Estimates, from a fitted model

Columns: ML-estimated enthalpy of formation [eV atom⁻¹]; ML-estimated fusion temperature [K]
Ta4C5 -0.63 3273
W3Ge 0.00 2570
Cu(SbS2)2 -0.31 776
BaF3 -3.2 995
SrAs -1.2 1628
CuAg3Se2 -0.17 1019
SrFe(GeO3)2 -2.2 1504
Gd2B6H6O15 -2.4 1018